amorphous Hf66Sc34 oxide by ML-r2SCAN+rVV10 (remark: a learned potential made the glass) => formation energy E$_f$ -3.77 eV/atom
melt-quenched amorphous Ge–Te–Se (28 at.% Ge, 52 at.% Te and 20 at.% Se) by ML-r2SCAN+rVV10 (remark: a learned potential made the glass) => formation energy E$_f$ -0.01 eV/atom
melt-quenched amorphous Sr–Sb–Se (12 at.% Sr, 61 at.% Sb and 27 at.% Se) by ML-r2SCAN+rVV10 (remark: a learned potential made the glass) => formation energy E$_f$ -0.33 eV/atom
a-Hf–La–As (73 at.% Hf, 22 at.% La and 5 at.% As) by ML-r2SCAN (remark: a learned potential made the glass) => formation energy E$_f$ 0.02 eV/atom
amorphous N25Ge16Te24S35 by ML-r2SCAN+rVV10 (remark: a learned potential made the glass) => formation energy E$_f$ -0.14 eV/atom
amorphous Hf86Al14 oxynitride with 76% N by ML-r2SCAN+rVV10 (remark: a learned potential made the glass) => formation energy E$_f$ -2.16 eV/atom
melt-quenched amorphous As–Se–S (3 at.% As, 22 at.% Se and 75 at.% S) by ML-r2SCAN+rVV10 (remark: a learned potential made the glass) => formation energy E$_f$ 0.08 eV/atom
amorphous In40Sn37Ti23 oxide by ML-r2SCAN+rVV10 (remark: a learned potential made the glass) => formation energy E$_f$ -2.15 eV/atom
melt-quenched amorphous ZrGaO$_x$ (Zr:Ga = 79:21) by ML-r2SCAN+rVV10 (remark: a learned potential made the glass) => formation energy E$_f$ -3.37 eV/atom
melt-quenched amorphous Si-Al-Pb-Ge-O-N (cation ratio Si:Al:Pb:Ge = 47:22:20:11, N/(N+O) = 0.64) by ML-r2SCAN+rVV10 (remark: a learned potential made the glass) => formation energy E$_f$ -1.50 eV/atom
melt-quenched amorphous Si-B-Mg-O-N (cation ratio Si:B:Mg = 67:20:13, N/(N+O) = 0.42) by ML-r2SCAN+rVV10 (remark: a learned potential made the glass) => formation energy E$_f$ -2.03 eV/atom
amorphous Sc49Nb33Al18 oxide by ML-r2SCAN+rVV10 (remark: a learned potential made the glass) => formation energy E$_f$ -3.36 eV/atom